Machine-learning estimates, not calculations

We ran ML-HSE06 on a nearest-neighbor pair of a Co atom at an interstitial site and Sn at a Zn site in zinc-blende ZnS (space group F-43m) and found that its binding energy (attraction positive) for Sn_Zn(0) + Co_i(+1) → Sn_Zn–Co_i(+1) is 0.48 eV.

When the first-neighbour pair formed by an extra Cr atom between lattice sites and H at an interstitial site in 4H-SiC (space group P63mc) is calculated with surrogate HSE06, the neutral-state association energy is 2.79 eV.

We ran estimated HSE06 on Sc on In's site next to interstitial Ni in cubic In2O3 and found that its binding energy of the pair in charge state 0 is 0.21 eV.

When Ge at a site normally held by Ga next to Li at a site normally held by Zn in crystalline InGaZnO4, with Ga and Zn ordered in rows is calculated with estimated HSE06, the binding energy (positive if they attract) (Ge_Ga(+1) + Li_Zn(-1) → Ge_Ga–Li_Zn(0)) is 0.43 eV.

We ran ML-hybrid DFT (HSE06) on the complex formed by a substitutional indium impurity and a vanadium interstitial in c-silicon and found that its pair binding energy (energy released on pairing) for neutral pair from neutral constituents is 1.54 eV.

When the nearest-neighbour pair of the Zn-on-Ge substitution and substitutional Al on the Ge site in Ge-I is calculated with ML-predicted HSE06, the binding energy for E_F pinned at the valence band's top is -0.13 eV.

When a vacancy of N next to interstitial Cu in wurtzite GaN (space group P63mc) is calculated with ML-HSE06, the charge-conserving binding energy for v_N(0) + Cu_i(+1) → v_N–Cu_i(+1) is 1.47 eV.

When a Cu atom occupying a Ga site beside Br substituting for As in In0.5Ga0.5As, with In and Ga in alternate (001) planes (the real alloy is mostly random) is calculated with ML-estimated HSE06, the binding energy of the complex formed via Br_As(+2) + Cu_Ga(-2) → Br_As–Cu_Ga(0) is 1.55 eV.

We ran ML-predicted HSE06 on a complex of substitutional In on the Ga sublattice and a C_i interstitial in zinc-blende GaP and found that its Fermi-level-dependent binding energy at the valence band's top is 0.19 eV.

When an empty B lattice site next to interstitial Na in zinc-blende BAs is calculated with surrogate HSE06, the binding energy of the 0 complex is 1.4 eV.

We ran ML-predicted HSE06 on an extra, interstitial Li atom beside a S atom occupying an O site in ferroelectric orthorhombic HfO2 and found that its binding energy of the pair in charge state -3 is 0.61 eV.

We ran ML-estimated HSE06 on the 1NN complex of an extra Cl atom between lattice sites with Zn substituting for In in zinc-blende InP and found that its binding energy of the neutral pair is 1.66 eV.

When As on the O site next to substitutional S on the O sublattice in bixbyite Y2O3 is calculated with estimated HSE06, the charge-neutral pair binding energy is 0.72 eV.

We ran estimated HSE06 on the Zn-on-Zr substitution paired with Ba occupying one Zr site at nearest-neighbour distance in HfZrO4 (space group Pc) (an ordered alloy) and found that its pair binding energy for a Fermi level at the conduction band's bottom is -0.27 eV.

We ran estimated HSE06 on a Hf_B substitution paired with a hydrogen interstitial in bulk hexagonal BN and found that its binding energy (positive if they attract) (between neutral defects) is 4.37 eV.

We ran surrogate HSE06 on O on N's site next to Sn on Al's site in wurtzite AlN and found that its fixed-charge binding energy for O_N(+1) + Sn_Al(-1) → O_N–Sn_Al(0) is 2 eV.

We ran surrogate HSE06 on the first-neighbour pair formed by In substituting for Zr and the Na_Zr substitutional defect in monoclinic ZrO2 and found that its binding energy of the complex formed via In_Zr(0) + Na_Zr(-1) → In_Zr–Na_Zr(-1) is 0.83 eV.

When the K_Ga-Zr_Ga complex in monoclinic Ga2O3 is calculated with ML-predicted HSE06, the binding energy (positive if they attract) (Fermi level at the conduction band's bottom) is 0.91 eV.

We ran ML-estimated HSE06 on a V_W vacancy next to interstitial copper in 2H-WS2 (space group P63/mmc) and found that its binding energy (positive if they attract) (between neutral defects) is 2.42 eV.

When a complex of the Na_Si substitutional defect and the C_i defect at nearest-neighbour separation in β-Si3N4 is calculated with ML-HSE06, the pair binding energy for a Fermi level at the valence band's top is 2.23 eV.

We ran surrogate HSE06 on the Cu_i-O_i complex in α-quartz SiO2 and found that its complex binding energy, Cu_i(+1) + O_i(-1) → Cu_i–O_i(0) is 2.44 eV.

When a Si-on-O substitution neighboring a vanadium interstitial defect in cubic scandium(III) oxide is calculated with surrogate HSE06, the binding energy (positive if they attract) (Si_O(-2) + vanadium_i(0) → Si_O–vanadium_i(-2)) is 1.06 eV.

When oxygen in place of one selenium atom beside substitutional iodine on the selenium sublattice in 2H-WSe2 is calculated with ML-estimated HSE06, the binding energy for E_F pinned at mid-gap is 0.12 eV.

We ran ML-HSE06 on the P_O-V_Sn complex in rutile SnO2 and found that its binding energy of the complex formed via P_O(0) + v_Sn(-1) → P_O–v_Sn(-1) is 5.58 eV.